Calculated results with some random noise added

Q: What does approximate HSE06 hybrid DFT give for S substituting for O next to C substituting for O in monoclinic hafnium(IV) oxide [#14] (remark: C_O–S_O(+4) may not be converged; a level of C_O–S_O may be missing)?
A: The ε(4+/2+) − Ev is 2.54 eV.